## non-crystalline Zn<sub>39.8</sub>Ga<sub>6.7</sub>Bi<sub>1.4</sub>O<sub>52</sub>
ML-r²SCAN+rVV10 results
remark: a learned potential made the glass
material density: 5.6 g cm⁻³

## fcc tin, dilute Ba impurity
ML-r²SCAN results
ΔH<sub>sol</sub> (elemental solute reference): -1.0 eV

## AmSiF<sub>7</sub> (space group P2<sub>1</sub>)
ML-r²SCAN results
effective mass of holes: 43 m₀

## titanium palladium antimonide Ti<sub>10</sub>PdSb<sub>5</sub> (space group I422)
ML-r²SCAN results
ΔE<sub>f</sub>: -0.6 eV/atom

## rubidium gold sulfide RbAuS<sub>2</sub> (space group P4/mbm)
ML-r²SCAN+rVV10 results
effective mass of holes: 1.4 m₀

## Ba<sub>3</sub>LaBe<sub>3</sub>CuTe<sub>8</sub> (space group C2/m)
ML-r²SCAN results
static dielectric constant κ: 15

## Mo-Cr compound MoCr<sub>3</sub> (space group Cc)
ML-r²SCAN results
unscreened plasma frequency: 2.9 eV

## monolayer HfS2 on Cd(0001)
ML-r²SCAN+rVV10 with HSE06 band edges results
remark: this method failed a lab check
E<sub>c</sub> − E<sub>F</sub> at the interface: 0.2 eV

## magnesium protactinium nitride Mg<sub>5</sub>PaN<sub>5</sub> (space group C2/m)
ML-r²SCAN results
electron effective mass m*: 0.4 m₀

## Pmmn Ag3Sn(100) on R-3m Ba2NI(11-20)
ML-r²SCAN+rVV10 results
remark: this method failed a lab check
interface separation energy: 0.9 J/m2

## lanthanum tungsten oxide La<sub>2</sub>WO<sub>6</sub> (space group P2<sub>1</sub>2<sub>1</sub>2<sub>1</sub>), Ni at the W position
ML-DD-RSH-CAM results
remark: further charges may be stable
transition level ε(0/1−) measured from the VBM: 2.1 eV

## TlVO(SO<sub>4</sub>)<sub>2</sub> (space group P2<sub>1</sub>2<sub>1</sub>2<sub>1</sub>), N at the O position
ML-HSE results
remark: further charges may be stable
transition level ε(1+/0) measured from the VBM: 0.8 eV

## orthorhombic BeAg2O4 (space group Cmmm)
ML-HSE results
predicted band gap: 1.6 eV

## Ni<sub>2</sub>V<sub>2</sub>O<sub>7</sub> (nickel pyrovanadate) (space group Fdd2), (110) surface plane, from the bulk band edges
ML-HSE results
E<sub>vac</sub> − E<sub>VBM</sub>: 8.9 eV

## Ce<sub>2</sub>Ge<sub>2</sub>Te<sub>7</sub> (space group P2<sub>1</sub>/c)
ML-r²SCAN results
ΔE<sub>f</sub>: -0.8 eV/atom

## Bi2CuMnO6 (space group C2), neutral O vacancy, O-rich
ML-r²SCAN+rVV10 results
E<sub>f</sub>: 2.1 eV